Approximate values from a learned model for real and hypothetical materials:

InPt2F12 (P-1)
functional: ML-r2SCAN+U+rVV10
ρλ product along the least favorable axis: 163 ×10⁻¹⁶ Ω m²

Mg2Ta6Rh (C2/m)
functional: ML-DFT-r2SCAN
volume-normalised absorption cross-section of a small spherical particle in water over 700–1350 nm: 3.95 μm²/μm³